Machine-learning estimates, not calculations

formula	system	method	remark	transition level above valence band (0/-1) [eV]
4H-SiC	S on Si's site next to Sc on Si's site	surrogate HSE06	shallow levels aren't counted	2.7